Values estimated by a neural network for materials that may not exist (not calculations).

[ML-r²SCAN with spin–orbit coupling] Na2HfO3 (R-3): conduction spin splitting coefficient α = 0.0000 eV Å
[ML-r²SCAN] ZrCo2 (P63/mmc): mean phonon frequency = 173 cm-1
[ML-r²SCAN] intermetallic Sc3ZnAg5Rh (I4/mcm): Young's modulus = 86 GPa
[ML-r²SCAN] BaRhAl4 (Pmma): resistivity times mean free path along worst axis = 31.1 ×10⁻¹⁶ Ω m²
[ML-r²SCAN] strontium zirconium titanium oxide (Sr2ZrTiO6) (I4/m): strongest infrared line's intensity = 4343 km/mol
[ML-r²SCAN] NaAu(ClO3)4 (P21): mean sound speed = 1.68 km/s
[ML-r²SCAN] KLi9MgSn2S10 (I-4m2), neutral Li vacancy: change of the net moment by a vacancy = 0.682 μB
[ML-r²SCAN+rVV10] BaLaTaNbO6 (Cc): magnetic moment = 0.000 μB/atom
[ML-r²SCAN+rVV10 shifted to the HSE06 gap] C16H14OS (Pc): efficiency of an ideal solar cell 0.5 μm thick by direct absorption = 1.2 %
[ML-r²SCAN+rVV10] SnAsSe2 (P4/mmm): daylight through a 10 nm film = 13.7 %
[ML-r²SCAN] Hf3CoSi3Ge2 (P-62m): predicted band gap with spin-orbit coupling = 0.00 eV
[ML-r²SCAN+U shifted to the HSE06 gap] sodium lanthanum tantalum oxide (NaLa2TaO6) (P2_1/c): Abbe number = 38.2